# Output of a DFT surrogate (not calculations)

ML-r²SCAN run on orthorhombic CuHf₂Se₅Tl [Cmcm, no. 63] finished: hole effective mass along c = 1.14 m_0
ML-r2SCAN+U run on Cr2CuGe2O8 [R-3] finished: hole effective mass along c = 9.4 m_0
ML-r²SCAN run on trigonal BaIO₆Y [P3̄1c, no. 163] finished: hole effective mass along c = 4.9 m_0
ML-r2SCAN+rVV10 run on rhombohedral AlGaTe₁₂Y₆ [R3, no. 146] finished: hole effective mass along c = 1.14 m_0
ML-r2SCAN+rVV10 run on orthorhombic BrCaI₂K [Cmcm, no. 63] finished: hole effective mass along c = 1.21 m_0
ML-r2SCAN+rVV10 run on orthorhombic C₁₀H₁₀Br₂CdN₂S₂ [Fdd2, no. 43] finished: hole effective mass along c = 3.1 m_0
ML-r2SCAN+U run on tetragonal BiFeMnO₄ [P4₁22, no. 91] finished: hole effective mass along c = 4.8 m_0
ML-r2SCAN+rVV10 run on rhombohedral CdSbScSe [R3m, no. 160] finished: hole effective mass along c = 1.63 m_0
ML-r²SCAN run on orthorhombic BrMoO₆Tl [Pna2₁, no. 33] finished: hole effective mass along c = 5.0 m_0
ML-r2SCAN+rVV10 run on tetragonal Br₂CdCl₂Fr₂ [I4/mmm, no. 139] finished: hole effective mass along c = 5.9 m_0
ML-r2SCAN+rVV10 run on monoclinic S₂₃SeY₁₄ [C2, no. 5] finished: hole effective mass along c = 3.3 m_0
ML-r²SCAN run on Bi2YCuO5 [Pnma] finished: hole effective mass along c = 10.0 m_0
ML-r2SCAN+rVV10 run on orthorhombic C₂₀H₁₆Br₂ [Ibam, no. 72] finished: hole effective mass along c = 2.89 m_0
ML-r2SCAN+rVV10 run on rhombohedral CaCdCl₆Tl₂ [R3̄, no. 148] finished: hole effective mass along c = 2.74 m_0
ML-r2SCAN+rVV10 run on orthorhombic CaCuLaSe₂Te [Cmcm, no. 63] finished: hole effective mass along c = 1.35 m_0
ML-r²SCAN run on orthorhombic CuLiSe₃Zr [C222, no. 21] finished: hole effective mass along c = 0.52 m_0
ML-r²SCAN run on orthorhombic PbPr₂S₅ [Pbam, no. 55] finished: hole effective mass along c = 0.84 m_0
ML-r²SCAN run on rhombohedral AgNbO₃ (silver niobium oxide) [R3c, no. 161] finished: hole effective mass along c = 4.6 m_0
ML-r2SCAN+U run on orthorhombic AlO₆W₂ [Pmn2₁, no. 31] finished: hole effective mass along c = 3.3 m_0
ML-r²SCAN run on rhombohedral Ca₄MgO₁₂Re₂ [R3m, no. 160] finished: hole effective mass along c = 6.4 m_0
ML-r2SCAN+U run on monoclinic Mo₂O₇Sr₃ [Cc, no. 9] finished: hole effective mass along c = 4.0 m_0
ML-r2SCAN+rVV10 run on orthorhombic Cl₂P₄S₅ [Pnma, no. 62] finished: hole effective mass along c = 3.0 m_0
ML-r2SCAN+rVV10 run on rhombohedral InNSSr [R3m, no. 160] finished: hole effective mass along c = 2.28 m_0
ML-r2SCAN+rVV10 run on orthorhombic Bi₂S₅Si [P2₁2₁2₁, no. 19] finished: hole effective mass along c = 2.65 m_0
ML-r²SCAN run on monoclinic Hg₅K₂P₄ [P2/m, no. 10] finished: hole effective mass along c = 0.85 m_0
ML-r2SCAN+rVV10 run on orthorhombic GeSe₂Sr [Pmn2₁, no. 31] finished: hole effective mass along c = 0.56 m_0
ML-r²SCAN run on hexagonal FSSc [P6₃/mmc, no. 194] finished: hole effective mass along c = 1.79 m_0
ML-r²SCAN run on orthorhombic Rb₂Se₄Zn₃ [Ibam, no. 72] finished: hole effective mass along c = 2.33 m_0
ML-r2SCAN+U run on rhombohedral InO₆RhSr₃ [R3̄c, no. 167] finished: hole effective mass along c = 2.85 m_0
ML-r2SCAN+rVV10 run on tetragonal Cs₆Li₂SiTe₇ [P4̄m2, no. 115] finished: hole effective mass along c = 4.1 m_0
ML-r2SCAN+rVV10 run on tetragonal Ba₅In₄O₁₆Ra₅ [I4̄, no. 82] finished: hole effective mass along c = 2.20 m_0
ML-r2SCAN+U+rVV10 run on trigonal BaBiCl₆Cs [P312, no. 149] finished: hole effective mass along c = 13.8 m_0